{"compound": "Li4Ni3O5", "space_group": "Imm2", "system": "(051) surface", "method": "ML-DFT-r2SCAN", "surface energy γ [J m⁻²]": 0.94}
{"compound": "rhombohedral MgTiO3 (magnesium titanium oxide)", "space_group": "R-3", "system": "Mn_Mg", "method": "ML-r²SCAN with HSE06 band edges", "remark": "further charges may be stable", "(0/+1) level relative to the valence band maximum [eV]": 3.00}